Surrogate-model predictions

Calculations on R-3m Sb(0001) on P212121 BaSiO3(001) with ML-estimated r2SCAN+rVV10 (remark: this method failed a lab check: work of separation) yield a work of separation W_sep of 0.27 J m⁻².